## MgSc (No. 123), (211) slab
ML-DFT (r2SCAN) results
work function: 3.4 eV